According to ML-HSE06, Rh2Mo3O12 (Amm2) has an estimated band gap of 2.20 eV.
According to ML-HSE06, K2Li2Mn3CuCl16 (Pca21) has an estimated band gap of 1.31 eV.
According to ML-HSE06, B12H12Br2N8 (C2/c) has an estimated band gap of 5.03 eV.
At the ML-HSE06 level, In8SbAs2P7 (Pc) shows an estimated band gap of 0.82 eV.